ML-RPBE gives the (112) surface of La6SnGe (space group P4/mmm) a RPBE adsorption energy of CO of -1.89 eV. ML-BEEF-vdW, on RPBE's structures gives the (112) surface of GaRuHf2 (space group Immm, #71) an adsorption energy ΔE_ads of OH calculated with the BEEF-vdW functional of -1.85 eV.